ML-r2SCAN gives RbTiTaO5 in Pnma a predicted band gap of 3.66 eV.
ML-r2SCAN gives La2MgCo3As4Pt2Au6 in P4mm a plasma frequency of 3.13 eV.
an ML model of a learned potential gives a-GeSiSeS (atomic ratio Ge:Si:Se:S = 4:45:38:13) a density of 3.01 g/cm³.
ML-r2SCAN gives LaCoGa in P4/nmm a plasma frequency of 2.74 eV.
ML-r2SCAN+rVV10 with HSE06 band edges gives Sn on In's site in AgCd2InSe4 in I-42m (remark: further charges may be stable) a transition level above valence band (+1/0) of 1.19 eV.
an ML model of the study of adsorption in HSE06+D4 (starting from r2SCAN+rVV10's structures) gives a (001)-oriented La3Ni surface in Pnma an adsorption energy of S by HSE06+D4 of -3.83 eV.
ML-r2SCAN+rVV10 gives CuPd(110) in contact with Ti-terminated titanium silicon carbide (0001) (312 MAX structure) (remark: this method failed a lab check) a work of separation of 4.86 J/m².
ML-r2SCAN predicts that a (10-1) slab of Sr2Cu(OH)6 (strontium hexahydroxocuprate(II)) in P2_1/c (from the bulk band edges) has an ionization potential of 4.37 eV.
an ML model of the study of adsorption in HSE06+D4 (starting from r2SCAN+rVV10's structures) gives the (10-12) surface of Sc2Ni2Ag3Pd9 in P63/mmc an adsorption energy of S by HSE06+D4 of -2.28 eV.
ML-r2SCAN+rVV10 gives Se in dilute solid solution in Bi (elemental bismuth) in R-3m a heat of solution from its element of -0.08 eV.
ML-r2SCAN predicts that the (110) surface of Cd4SeS3 in Pmn21 has an ionization potential of 6.23 eV.
ML-r2SCAN+rVV10 predicts that a-Si27.3Sr9.1O63.6 (remark: a learned potential made the glass) has a formation energy of -3.09 eV/atom.
an ML model of a learned potential gives amorphous Si64Sc36 oxynitride with 11% N a density of 2.82 g/cm³.
ML-HSE06 with spin–orbit coupling predicts that the junction between In0.25Ga0.75As0.3125Sb0.6875 and InxGa1−xSb (x = 0.25), coherently strained to (001)-oriented GaSb (remark: this method failed a lab check) has an electron barrier from the first layer into the second of 0.29 eV.
ML-HSE06 predicts that Mn replacing Sb in GeSb18Te28 in P2_1/c (remark: further charges may be stable) has a transition level above valence band (0/-1) of 0.00 eV.
ML-r2SCAN+rVV10 gives SrAu2O4(100) with a trinickel phosphide (110) overlayer (remark: this method failed a lab check) a work of separation of 2.50 J/m².
ML-r2SCAN+rVV10 gives a neutral missing Hg atom in Cs10Hg3Br16 in I4/m (μ_Hg at the Hg-rich limit) a formation energy of 2.75 eV.
ML-r2SCAN+rVV10 gives amorphous Ge40Ga17Se36S7 (remark: a learned potential made the glass) a density of 4.79 g/cm³.
ML-r2SCAN+rVV10 gives the niobium(110)/monolayer germanium selenide contact a unrelaxed work of separation of 4.53 J/m².
an ML model of a dielectric-dependent hybrid with spin–orbit coupling gives CaHf0.25Ti0.75O3/NaSbO3 on LSAT(001) (remark: this method failed a lab check) an electron barrier from the first layer into the second of -1.43 eV.
ML-r2SCAN gives PtSn2 on AlP(001) an interface energy of 0.88 J/m².
ML-HSE06 gives CuZnAl2PSi2InN8 in Pc a predicted band gap of 1.94 eV.
ML-RPBE gives the (001) surface of AlNi2In in Pmma an adsorption energy of Cl by RPBE of -0.45 eV.
ML-r2SCAN+U+rVV10 predicts that the (103) surface of Cr7O13 in P-1 has a surface energy of 1.46 J/m².
ML-r2SCAN predicts that the (301) surface of NaCuIn4 in I422 has a work function of 3.56 eV.
ML-r2SCAN gives BaCu2S2 in Cmcm a mean linear thermal expansion at 300 K of 18.5 ppm/K.
ML-r2SCAN gives amorphous Ti0.73La0.18Nb0.09O1.955 (remark: a learned potential made the glass) a static dielectric constant of 29.8.
ML-r2SCAN gives amorphous zirconia covered by VZn (remark: a learned potential made the glass; this method failed a lab check) an effective work function of 3.92 eV.
ML-r2SCAN+rVV10 with HSE06 band edges gives a trivanadium silicide (100)/CaMg2Bi2(0001) Schottky contact, lattice match 2 (remark: this method failed a lab check) an electron barrier of 0.49 eV.
ML-r2SCAN gives an YGa2/Ga2AsSb(110) Schottky contact an interface energy of 0.46 J/m².
ML-HSEsol gives Ba2ZnO2Br2 in C2/m a static dielectric constant of 11.0.
ML-HSE06 with spin–orbit coupling predicts that the junction between InAs1−xPx (x = 0.9375) and InxAl1−xAs (x = 0.875), coherently strained to (001)-oriented InAs0.875P0.125 (remark: this method failed a lab check) has a hole barrier from the first layer into the second of -0.20 eV.